Learned estimates of DFT results for possibly hypothetical materials (not simulated directly).

ML-HSE06+SOC predicts that Al0.5625Ga0.4375As0.0625Sb0.9375/In0.4375Al0.5625Sb on In0.277Al0.723As(110) (remark: this method failed a lab check) has a conduction-band edge of In$_{0.4375}$Al$_{0.5625}$Sb above that of Al$_{0.5625}$Ga$_{0.4375}$As$_{0.0625}$Sb$_{0.9375}$ of -0.10 eV.
ML-HSE06+SOC predicts that a GaAs/InP$_{0.6875}$As$_{0.3125}$ heterostructure, pseudomorphic on In$_{0.6875}$Ga$_{0.3125}$P(001) (remark: this method failed a lab check) has a conduction-band edge of InAs$_{0.3125}$P$_{0.6875}$ above that of GaAs of -0.19 eV.
ML-HSE06+SOC gives a Sn$_{0.03125}$Si$_{0.96875}$/Ge$_{0.25}$Si$_{0.75}$ heterostructure, pseudomorphic on Ge$_{0.9}$Sn$_{0.1}$(001) (remark: this method failed a lab check) a conduction-band edge of Si$_{0.75}$Ge$_{0.25}$ above that of Si$_{0.96875}$Sn$_{0.03125}$ of 0.11 eV.
ML-HSE06+SOC gives an Al$_{0.625}$Ga$_{0.375}$As$_{0.25}$Sb$_{0.75}$/Al$_{0.4375}$In$_{0.5625}$P heterostructure, pseudomorphic on GaSb(110) (remark: this method failed a lab check) a conduction-band edge of In$_{0.5625}$Al$_{0.4375}$P above that of Al$_{0.625}$Ga$_{0.375}$As$_{0.25}$Sb$_{0.75}$ of -0.66 eV.